Estimates, from a fitted model

# ML-estimated formation enthalpy [eV/atom]; ML-estimated total thermal conductivity [W/(m K)]; ML-estimated Debye characteristic temperature [K]
Ga5As3O12 = -1.88 2.8 350
Na4MnSe3 = -1.17 2.1 230
SrC = -0.17 4.8 240
NaBaO2 = -2.12 2.0 310
Cd2GeI4Br2 = -0.65 0.41 130
LuBr3 = -2.12 1.5 140
Tl2S3 = -0.24 0.74 140
ZnGaRhO4 = -1.70 6.2 470
NaN10 = 0.42 2.6 280
Sn0.98Ge0.05Te = -0.30 2.2 200
AlMg (Pm-3m) = -0.03 140 410
Yb5In4Ag6 = -0.40 25 180
EuBr3 = -2.03 1.1 150
Mn2Pd = -0.28 33 340
Fe0.8Cd0.2S1.33 = -0.56 3.9 310
DyPdPb2 = -0.63 15 160
Pt0.9Rh0.1Sb2 = -0.51 4.1 270
O4As3Mo4 = -1.20 7.7 320
MgHCl = -1.25 5.0 370
monoclinic MnO(SeO4) (#15) = -1.17 4.7 420
Ca3Al3N5 = -1.39 5.7 640
CeCs2KHg2Br8 = -1.66 0.33 110
HfAl2.63Zn0.37 = -0.42 34 440
CrTa3 = -0.02 25 300